Surrogate-model predictions

Formula & Functional & Remark & Work of separation [J/m²] \\
\hline
GaO₂H(100) (Pnma) grown on PbSe(111) (Fm-3m) & ML-r2SCAN+rVV10 & - & 0.26 \\
TiIr₃(111) (Pm-3m) grown on Fe₄N(111) (Pm-3m) & ML-r2SCAN+rVV10 & - & 5.62 \\
NiB(010) (Cmcm) grown on Mo₂N(001) (I4₁/amd) & ML-r2SCAN+rVV10 & - & 4.07 \\
Pd(001) on Ti-ended Ti5Si3(10−11) (Mn5Si3 structure) & ML-r2SCAN+rVV10 & this method has passed no lab check, and failed one on pairs that react & 4.96 \\
RuO₂(100) (P4₂/mnm) grown on YNi₂(110) (Fd-3m) & ML-r2SCAN+rVV10 & - & 4.16 \\
P63/mmc TaS2(0001) on Pnnm CrB4(100) & ML-r2SCAN+rVV10 & - & 2.69 \\
LaGa₂(0001) (P6/mmm) grown on MoC(11-20) (P-6m2) & ML-r2SCAN+rVV10 & - & 2.77 \\
ZrTe₃(001) (P2₁/m) grown on Ti₃AlC(100) (Pm-3m) & ML-r2SCAN+rVV10 & - & 1.58 \\
ZrTe₂(0001) (P-3m1) grown on AgInS₂(110) (I-42d) & ML-r2SCAN+rVV10 & this method failed a lab check: work of separation & 0.24 \\
Pcca BiGaO3(010) on R-3 ZnSnF6(01-12) & ML-r2SCAN+rVV10 & - & 0.31 \\
Fm-3m Co(111) on P2/c ScNbO4(010) & ML-r2SCAN+rVV10 & this method failed a lab check: work of separation & 1.11 \\
Pnnm PtGe2(101) on P21/m ZrSe3(001) & ML-r2SCAN+rVV10 & this method failed a lab check: work of separation & 0.59 \\